# Properties predicted by machine learning for possibly hypothetical materials (not calculations)

Task: estimate the ML-hybrid DFT (HSE06) result for KFeH9C2O10 (P-1).
Answer: electronic part of the polarisability (α_el) 16.9 Å³ per formula unit

Q: What does ML-hybrid DFT (HSE06) give for AlSnO3 (P-31m)?
A: The electronic part of the polarisability (α_el) is 7.5 Å³ per formula unit.

Q: What does ML-hybrid DFT (HSE06) give for AgNi2ScO4 (I-42m)?
A: The electronic part of the polarisability (α_el) is 12.9 Å³ per formula unit.

Q: What does ML-hybrid DFT (HSE06) give for InTiPSe5 (C2/m)?
A: The electronic part of the polarisability (α_el) is 38.5 Å³ per formula unit.

Task: estimate the ML-DFT (r2SCAN) result for KVO3 (R-3).
Answer: electronic part of the polarisability (α_el) 7.8 Å³ per formula unit

Q: What does ML-hybrid DFT (HSE06) give for Bi6ZrO8(VO4)2 (C2)?
A: The electronic part of the polarisability (α_el) is 54.8 Å³ per formula unit.

Task: estimate the ML-r²SCAN+U and HSE06 result for MgFe3O(VO4)3 (P21/m).
Answer: electronic part of the polarisability (α_el) 32.7 Å³ per formula unit

Task: estimate the ML-hybrid DFT (HSE06) result for LuWO4Cl (P4/nmm).
Answer: electronic part of the polarisability (α_el) 12.3 Å³ per formula unit